At the ML-r2SCAN level, S/Nb site exchange in trigonal Nb3S2 (P-3) (charge: 0) shows an energy cost of swapping two nearby atoms of 4.22 eV.

According to ML-r2SCAN, the orthorhombic Sc6Ti2Hg(010) surface (Immm) has a surface energy per unit area of 1.35 J/m^2.

According to ML-r²SCAN+rVV10, the (110) surface of K2O (Fm-3m) has a surface energy per unit area of 0.42 J/m^2.

According to ML-r²SCAN with HSE06's shift, amorphous Sn83Ge10W7 oxide (remark: a learned potential made the glass; this method failed a lab check) has a predicted Tauc bandgap Eg of 2.71 eV.

At the ML-r²SCAN+rVV10 with HSE06 band edges level, Cu2O(111) on top of SiS2(110) shows a valence band offset of Cu2O with respect to SiS2 of 2.26 eV.

According to ML-r2SCAN, orthorhombic H2C2N2O (Pbam) has a low-frequency dielectric constant of 4.31.

According to ML-r²SCAN+rVV10, quasi-harmonic to first order, rhombohedral SrZnGa2S5 (R-3c) has a r²SCAN orientation-averaged coefficient of linear thermal expansion at 300 K of 11.4 ×10⁻⁶ K⁻¹.

According to ML-r2SCAN, tetragonal MgGa2S4 (I-4) (at 300 K) has a monoisotopic lattice thermal conductivity of 10.8 W/m·K.